ML estimates for real and hypothetical materials (not calculations):

Mg<sub>2</sub>Nb<sub>3</sub>Sn in P-3m1, No. 164 by ML-r2SCAN => elastic stiffness constant C<sub>44</sub> 42.8 GPa